Machine-learning estimates for possibly hypothetical materials (not first-principles results):

We ran ML-DFT (r2SCAN) on ZnCdGe2P4 (space group #179) (at 300 K) and found that its lattice heat conductivity is 11.1 W/(m·K). We ran ML-DFT (r2SCAN) on Ba2MoO3F4 (space group #9) (at 300 K) and found that its lattice heat conductivity is 1.23 W/(m·K). We ran ML-DFT (r2SCAN) on LiSbS2 (space group R-3) (at 300 K) and found that its lattice heat conductivity is 1.13 W/(m·K). When Na8ZrAs4 (space group #227) (at 300 K) is calculated with ML-DFT (r2SCAN), the lattice heat conductivity is 1.26 W/(m·K). We ran ML-DFT (r2SCAN) on TiAg4GeF12 (space group #150) (at 300 K) and found that its lattice heat conductivity is 0.58 W/(m·K). We ran ML-DFT (r2SCAN) on CuP2O6 (space group #53) (at 300 K) and found that its lattice heat conductivity is 3.56 W/(m·K). When ZnBaFe4O8 (space group Pnma) (at 300 K) is calculated with ML-r²SCAN+U, the lattice heat conductivity is 2.74 W/(m·K). We ran ML-DFT (r2SCAN) on KGe3As3 (space group #62) (at 300 K) and found that its lattice heat conductivity is 2.41 W/(m·K). We ran ML-r²SCAN+U on Fe2(TeO4)3 (space group #148) (at 300 K) and found that its lattice heat conductivity is 5.3 W/(m·K). When ZnAu2F8 (space group #14) (at 300 K) is calculated with ML-DFT (r2SCAN), the lattice heat conductivity is 1.37 W/(m·K). When Ca7Cr(ScO3)6 (space group #2) (at 300 K) is calculated with ML-r²SCAN+U, the lattice heat conductivity is 4.7 W/(m·K). When Sr2HgS3 (space group #62) (at 300 K) is calculated with ML-r²SCAN+rVV10, the lattice heat conductivity is 1.14 W/(m·K). We ran ML-r²SCAN+rVV10 on Na3La2ScSe6 (space group #12) (at 300 K) and found that its lattice heat conductivity is 1.87 W/(m·K). When CaAgScSe3 (space group #63) (at 300 K) is calculated with ML-r²SCAN+rVV10, the lattice heat conductivity is 1.03 W/(m·K). When NiTe2O6F2 (space group #147) (at 300 K) is calculated with ML-r²SCAN+U+rVV10, the lattice heat conductivity is 5.3 W/(m·K). We ran ML-DFT (r2SCAN) on Gd3LuSnS7 (space group #173) (at 300 K) and found that its lattice heat conductivity is 0.97 W/(m·K).